Approximate values from a learned model (not simulated directly):

- MnV2I6 (C2/m, #12): ML-r2SCAN+U+rVV10 density-of-states mass m_d* for holes 5.8 m_e
- ZrGeSi (I4_1/amd, #141): ML-r2SCAN meta-GGA imaginary part of the interband dielectric function at 2 eV 24.0